Surrogate-model predictions

{"formula": "Au(111) on top of LaRh2(110)", "xc": "ML-estimated r2SCAN+rVV10", "work of separation (WoS) [J/m^2]": 3.01}
{"formula": "MgCu2(100) on top of Cs2P3(001)", "xc": "ML-estimated r2SCAN+rVV10", "remark": "this method failed a lab check: work of separation", "work of separation (WoS) [J/m^2]": 0.36}
{"formula": "Zr3Al3C5(0001) on top of LuMg(111)", "xc": "ML-estimated r2SCAN+rVV10", "work of separation (WoS) [J/m^2]": 2.43}
{"formula": "Ba3GeO(010) on top of SrBi2Ta2O9(100)", "xc": "ML-estimated r2SCAN+rVV10", "work of separation (WoS) [J/m^2]": 1.28}
{"formula": "LiTl(100) on top of Bi2OS2(001)", "xc": "ML-estimated r2SCAN+rVV10", "remark": "this method failed a lab check: work of separation", "work of separation (WoS) [J/m^2]": 0.76}
{"formula": "BeO(10-10) on top of BeO2H2(001)", "xc": "ML-estimated r2SCAN+rVV10", "work of separation (WoS) [J/m^2]": 1.16}
{"formula": "Cmcm ZrSi(010) on P41212 SiO2(001)", "xc": "ML-estimated r2SCAN+rVV10", "remark": "this method failed a lab check: work of separation", "work of separation (WoS) [J/m^2]": 1.44}
{"formula": "In(110) on top of AlAs(110)", "xc": "ML-estimated r2SCAN+rVV10", "remark": "this method failed a lab check: work of separation", "work of separation (WoS) [J/m^2]": 0.92}